These calculated values have been blurred a little, so none is exact

## polar orthorhombic HfO2, nearest-neighbor pair of Ti on the Hf site and Sc at a Hf site
approximate HSE06 results
remark: some electrons of Sc_Hf–Ti_Hf(-6) may be the host's own; Sc_Hf–Ti_Hf(-6) may not be converged
ε(-3/-6) measured down from the conduction band edge: 0.17 eV

## Mo [Im-3m], vacancy-mediated Zn diffusion, bcc, on Mo's site, paired with a vacancy of Mo
approximate r2SCAN results
migration barrier (in all three dimensions): 1.03 eV

## MgO, Ni(Mg) diffusing via V(Mg) in charge state -2, rock-salt, unpaired electrons: 2
approximate HSE06 results
migration barrier (in all three dimensions): 2.21 eV

## hexagonal La2O3, complex of a Hf_La substitution and a vacancy on the O site
approximate HSE06 results
thermodynamic charge transition level (+1/-2) from the valence band: 5.2 eV

## zinc-blende SiGe [F-43m], Sb atom occupying a Si site paired with a vacant Si site, an ordered alloy
approximate HSE06 results
remark: Sb_Si–v_Si(-1) can rearrange into a lower defect; Sb_Si–v_Si(-2) can rearrange into a lower defect; Sb_Si–v_Si can rearrange into a lower defect
E(-1/-2) − E_VBM: 0.73 eV

## α-Al2O3, Ge_Al substitutional defect next to C at a site normally held by O
approximate HSE06 results
remark: C_O–Ge_Al(+7) can rearrange into a lower defect; C_O–Ge_Al(+7) is lower with its parts further apart; C_O–Ge_Al(+7) may not be converged; the host may rearrange around C_O–Ge_Al(+7); C_O(+6) may not be converged
defect-pair binding energy for C_O(+6) + Ge_Al(+1) → C_O–Ge_Al(+7): -3.56 eV

## monoclinic Ga2O3, single F atom replacing O and the C_O substitutional defect on neighbouring sites
approximate HSE06 results
remark: the host may rearrange around C_O–F_O(+3); the host may rearrange around C_O(+2)
reaction energy gain for C_O(+2) + F_O(+1) → C_O–F_O(+3): -0.49 eV

## 4H-SiC, C_Si-Mg_Si complex
approximate HSE06 results
binding energy (positive if they attract) (between neutral defects): 0.6 eV

## beta-Si3N4, interstitial H next to the Si monovacancy
approximate HSE06 results
remark: the host may rearrange around v_Si–H_i(-1); v_Si can rearrange into a lower defect
pair binding energy (v_Si(-2) + H_i(+1) → v_Si–H_i(-1)): 3.08 eV

## cubic AlAs, nearest-neighbor pair of a vacant Al site and C substituting for As
approximate HSE06 results
remark: C_As–v_Al can rearrange into a lower defect
E(-1/-2) − E_VBM: 1.1 eV

## 2H-MoS2 [P63/mmc], F on S's site next to P on S's site
approximate HSE06 results
E_B (neutral): 1.18 eV

## HfZrO4 [Pc], vacancy of Hf next to a vacancy of O, an ordered alloy
approximate HSE06 results
remark: v_Hf–v_O(-4) may not be converged; v_Hf can rearrange into a lower defect
charge-conserving binding energy for v_Hf(-4) + v_O(0) → v_Hf–v_O(-4): 0.2 eV